Compound & Symmetry & Theory & Remark & Estimated E_gap [eV] \\
\hline
Ni14GaSi & P4/mmm & ML-r²SCAN & - & 0.00 \\
Cl12IrZn3 & P4/mmm & ML-r²SCAN & - & 0.09 \\
Pd6C & C2/c & ML-r²SCAN & - & 0.00 \\
double perovskite Cs2LiLuCl6 & - & ML-r²SCAN+rVV10 & - & 5.84 \\
Rb3AsPdBr4Cl4 & Fm-3m & ML-r²SCAN+U+rVV10 & - & 0.78 \\
CsBeBr3 & C2/m & ML-r²SCAN+rVV10 & - & 5.59 \\
Li2MgNi2TiO6 & C2/m & ML-r²SCAN & - & 2.11 \\
Zr8Pd3Fe & P4/mmm & ML-r²SCAN & - & 0.00 \\
La4Gd8Pt3Se9 & P2/m & ML-r²SCAN+rVV10 & - & 0.00 \\
C15H11NO2S6 & P-1 & ML-r²SCAN+rVV10 & - & 1.06 \\
Ni5Mg2As & I4/mmm & ML-r²SCAN & - & 0.00 \\
LiErSn & P63mc & ML-r²SCAN & 4f levels left out & 0.00 \\
Ti2MnPd2AgAl2 & P-4m2 & ML-r²SCAN & - & 0.00 \\
Mg7Bi3 & C2/m & ML-r²SCAN & - & 0.00 \\
Cs4VSc4 & Cm & ML-r²SCAN & - & 0.00 \\
TlKPa2Te5 & I4/mcm & ML-r²SCAN & - & 0.00 \\